Output of a DFT surrogate for known or invented materials

ZrCu2In2Se5 (C2/m) / ML-r²SCAN+rVV10 / mh* 0.4 m0
ZnPuTaO4(SO4) (I-4) / ML-r2SCAN / mh* 45 m0
NaRb4F5 (R-3m) / ML-r²SCAN+rVV10 / mh* 9 m0
Rb2(SH)I (P21/m) / ML-r²SCAN+rVV10 / mh* 4 m0
Ru3SBr7 (P3m1) / ML-r²SCAN+U+rVV10 / mh* 6 m0
PaCsF6 (R-3) / ML-r2SCAN / mh* 12 m0
ZnH2O (P3m1) / ML-r²SCAN+rVV10 / mh* 1.5 m0
Al2InScO6 (Pna21) / ML-r2SCAN / mh* 8 m0
V4Np3Zr2Ca6K9O30 (C2/m) / ML-r2SCAN / mh* 15 m0
Ca6PBr3NCl3 (P2/c) / ML-r²SCAN+rVV10 / mh* 5 m0
CrIn2F5 (P3m1) / ML-r²SCAN+U / mh* 1.1 m0
CdRb2O2 (Immm) / ML-r2SCAN / mh* 3.0 m0